Machine-learning estimates, not calculations

According to ML-HSE06, the As_N substitutional defect paired with a single Re atom replacing B at nearest-neighbour distance in BN (F-43m) has a binding energy when E_F lies at the conduction band's bottom of 0.78 eV.

According to surrogate HSE06, a nearest-neighbor pair of substitutional Mn on the Y sublattice and substitutional Fe on the Y sublattice in C-type Y2O3 has a binding energy of the +1 complex of 0.35 eV.

According to estimated HSE06, the nearest-neighbour configuration of F occupying one N site and Re occupying one Ga site in wurtzite GaN (P63mc) has a binding energy (attraction positive) for F_N(+2) + Re_Ga(+2) → F_N–Re_Ga(+4) of -2.05 eV.

According to ML-predicted HSE06, a complex of substitutional Y on the Ce site and one Ca atom in place of a host Ce atom at nearest-neighbour separation in fluorite CeO2 has a binding energy of the -1 complex of 0.63 eV.

According to estimated HSE06, a single Re atom replacing Hf as a nearest neighbour of the B-on-Hf substitution in monoclinic HfO2 has an energy released by the reaction B_Hf(-1) + Re_Hf(+2) → B_Hf–Re_Hf(+1) of 1.01 eV.

According to ML-estimated HSE06, a nearest-neighbor pair of rhenium replacing an aluminum atom and substitutional oxygen on the nitrogen sublattice in w-AlN has a binding energy (positive if they attract) (Fermi level at the conduction band's bottom) of 1.26 eV.

At the surrogate HSE06 level, Ga at an In site next to a P atom occupying an In site in cubic In2O3 shows a Fermi-level-dependent binding energy at mid-gap of 0.29 eV.

At the ML-estimated HSE06 level, W replacing a Hf atom paired with the Zr vacancy in Hf0.5Zr0.5O2 in hafnia's polar orthorhombic form, with Hf and Zr in alternate (001) planes shows a binding energy (positive if they attract) (Fermi level at the host's own trapped hole's level) of 0.22 eV.

At the ML-estimated HSE06 level, selenium at a sulfur site next to interstitial sodium in 2H-MoS2 (P63/mmc) shows a defect-pair binding energy for Se_S(0) + Na_i(+1) → Se_S–Na_i(+1) of -0.06 eV.

At the ML-predicted HSE06 level, Li occupying one Mg site with In on the Mg sublattice as its nearest neighbour in rock-salt MgO shows a binding energy of the complex formed via In_Mg(0) + Li_Mg(-1) → In_Mg–Li_Mg(-1) of 0.06 eV.

At the estimated HSE06 level, a vacancy of Ti next to interstitial O in rutile TiO2 shows a binding energy of the complex formed via v_Ti(0) + O_i(+1) → v_Ti–O_i(+1) of 1.21 eV.

At the estimated HSE06 level, a nearest-neighbor pair of an O atom at an interstitial site and Sr in place of one Ga atom in β-Ga2O3 (C2/m) shows a binding energy at E_F = the host's own trapped hole's level of 0.64 eV.